These calculated values have been blurred a little, so none is exact.

When a vacant oxygen site neighboring a tantalum-on-zirconium substitution in monoclinic ZrO2 (P21/c, no. 14) is treated with approximate DFT (r2SCAN), the lowest energy found at a separation of 3.96 Å relative to the nearest-neighbor pair (charge state +3) is 0.10 eV.
Based on approximate hybrid DFT (HSE06), the bulk-to-interface segregation energy ΔE_seg (GaN bulk reference) for S incorporated on the N sublattice at the AlN-on-GaN(0001) interface (2.85×10¹⁴ cm⁻²) is estimated at -0.03 eV.
At the approximate DFT (r2SCAN) level, the site energy w.r.t. the main interface site (substituting for As, 1st In0.5Ga0.5As atomic layer) for Se replacing As or P at the interface of In0.5Ga0.5As grown on InP(001) (1.43×10¹⁴ cm⁻²) is 0.02 eV.
Within the approximate r²SCAN+rVV10 with HSE06 band edges approximation, the valence band offset Ev(YPO4) − Ev(CaPtF6) for the tetragonal YPO4(110)/rhombohedral CaPtF6(01-12) heterojunction takes the value about -0.06 eV.
Going by approximate DFT (r2SCAN), the bulk-to-interface segregation energy ΔE_seg (GaN bulk reference) for Be replacing Ga or In at the interface of In0.25Ga0.75N grown on GaN(0001) (2.85×10¹⁴ cm⁻²) should be -0.2 eV.
If you need the acceptor ionization energy (0/-1) for a copper interstitial neighboring a carbon-on-silicon substitution in alpha-quartz SiO2 (remark: the host may rearrange around C_Si–Cu_i(-1); C_Si–Cu_i can rearrange into a lower defect), approximate PBE0 gives 6.00 eV.
Approximate hybrid DFT (HSE06) binding energy for neutral defects (> 0 is attractive) for a vacant silicon site neighboring a vanadium-on-silicon substitution in 4H-SiC (remark: vanadium_Si–v_Si(0) can rearrange into a lower defect; vanadium_Si–v_Si can rearrange into a lower defect; v_Si can rearrange into a lower defect): 1.33 eV.
If approximate HSE06 (VASP, unrelaxed) is used for Se_Si at the a-Ti0.50(Si,Ge)0.50/Si0.5Ge0.5 contact (wide sample 5, layer 5, site 4, nearest neighbors: 4 Si), the resulting electron SBH shift is about -0.80 eV.
Result for Re in an hcp Co matrix (T = 500 K), approximate DFT (r2SCAN) level, grain boundary segregation energy for the lowest-energy site: about -0.1 eV.
For the Em along [0 0 1] for potassium interstitial migration in ordered ferroelectric HfZrO4 (q=+1), the approximate DFT (r2SCAN) value is 1.6 eV.
Checked the approximate r²SCAN (VASP, relaxed, k points: 3) energy change on segregation from the bulk for S substituting for Si in the film (site 8, 5 Ti and 3 Si neighbors) of the amorphous Ti0.50Si0.50/Si contact (wide sample 9) and got -2.09 eV.
Next is a silicon-on-scandium substitution neighboring a nitrogen-on-oxygen substitution in bixbyite Sc2O3, where approximate DFT (r2SCAN) puts the lowest energy found at a separation of 4.16 Å relative to the nearest-neighbor pair (charge state 0) at about 0.58 eV.
At the approximate r²SCAN+rVV10 level, the work of adhesion W_adh for rigid separation for monolayer TiS3 on an IrO2(110) electrode (remark: the sheet didn't stay whole) is 1.64 J m⁻².
Modelling a sulfur-on-oxygen substitution in monoclinic HfO2 (P21/c, no. 14) with approximate hybrid DFT (HSE06), one finds that the (+2/0) charge transition level below the CBM is 3.44 eV.
Going by approximate r²SCAN (VASP, relaxed), the energy change on segregation from the bulk for In for Si in plane 1 (site 1, with 1 Ti, 1 Ge and 3 Si as neighbours) at a contact of amorphous Ti0.50(Si,Ge)0.50 on Si0.5Ge0.5, sample 17 should be about -0.65 eV.
Modelling Cmce Bi2TeO6(010) on P21/m ZrS3(001) with approximate r²SCAN+rVV10 with HSE06 band edges, one finds that the valence band offset Ev(Bi2TeO6) − Ev(ZrS3) is -0.51 eV.
What does approximate hybrid DFT (HSE06) give for the binding energy for neutral defects (> 0 is attractive) of a tin-on-indium substitution neighboring a nitrogen-on-phosphorus substitution in ZB InP? about -0.25 eV.
This section concerns Pt migration by the vacancy mechanism in Ru (P63/mmc, hcp, on Ru's site, paired with a vacancy of Ru), whose activation energy for diffusion in approximate DFT (r2SCAN) is about 5.11 eV.
